Surrogate-model predictions

With ML-HSE06, we obtain for the V(O)–Na(i) complex in m-hafnium oxide (remark: shallow levels aren't counted) an ε(-/0) − Ev of 5.18 eV.
Calculations on a Sn-on-C substitution adjacent to a vanadium-on-Si substitution in 4H-silicon carbide in P6_3mc, No. 186 with surrogate HSE06 yield an association energy (energy released on pairing) for Sn(C)⁺ + vanadium(Si)⁺ -> (Sn(C)-vanadium(Si))²⁺ of 0.97 eV.
With ML-estimated HSE06, we obtain for Ti migration by the interstitial mechanism in Si3N4 in P63/m (β-phase, charge +1) a migration barrier of 0.84 eV.
Calculations on the Sb(Si)–Zn(Si) complex in silicon with surrogate HSE06 yield an association energy (energy released on pairing) for Sb(Si)⁺ + Zn(Si)⁻ -> (Sb(Si)-Zn(Si))⁰ of 0.87 eV.
Calculations on Ni migration by the vacancy mechanism in GaN in P63mc (wurtzite, on Ga's site, paired with a vacancy of Ga, charge -2) with ML-predicted r2SCAN yield a migration barrier of 2.34 eV.
With surrogate HSE06, we obtain for Be on Ga's site next to interstitial Be in β-Ga2O3 in C2/m (remark: shallow levels aren't counted) an ε(+/2+) − Ev of 0.09 eV.
Calculations on the Ge(Zn)–W(Ga) complex in IGZO in P2/m, No. 10 (ordered alloy) with estimated HSE06 yield an association energy (energy released on pairing) for Ge(Zn)²⁺ + W(Ga)³⁺ -> (Ge(Zn)-W(Ga))⁵⁺ of -1.65 eV.
With surrogate HSE06, we obtain for the I–vacancy pair moving on the O sublattice in alumina in R-3c, No. 167 (corundum, triply positive) a migration barrier of 2.94 eV.
Calculations on the Y(Mo)–N(i) complex in molybdenite (molybdenum disulfide) in P6_3/mmc, No. 194 with ML-estimated HSE06 yield an association energy (energy released on pairing) for EF at the VBM of 1.07 eV.
With ML-HSE06, we obtain for the As(Zr)–S(O) complex in ordered Hf0.5Zr0.5O2 in Pc, No. 7 (ordered alloy) an association energy (energy released on pairing) for As(Zr)⁺ + S(O)²⁺ -> (As(Zr)-S(O))³⁺ of 1.01 eV.
Calculations on Ge on Al's site next to La on Al's site in wurtzite AlN in P63mc with ML-HSE06 yield an association energy (energy released on pairing) for neutral pair from neutral constituents of 0.44 eV.
With estimated r2SCAN, we obtain for vanadium hopping between interstitial positions in zirconia in P4_2/nmc, No. 137 (tetragonal, net charge +5) a migration barrier of 2.42 eV.
Calculations on the Ge(C)–Fe(i) complex in cubic diamond (carbon) with ML-HSE06 (remark: shallow levels aren't counted) yield an ε(+/2+) − Ev of 0.85 eV.
With ML-predicted HSE06, we obtain for the C(O)–V(Si) complex in low quartz (silica) an association energy (energy released on pairing) for C(O)²⁺ + V(Si)⁰ -> (C(O)-V(Si))²⁺ of 10.2 eV.
Calculations on the P(B)–N(i) complex in h-boron nitride in P6_3/mmc, No. 194 with ML-predicted HSE06 yield an association energy (energy released on pairing) for P(B)²⁺ + N(i)⁻ -> (P(B)-N(i))⁺ of 4.04 eV.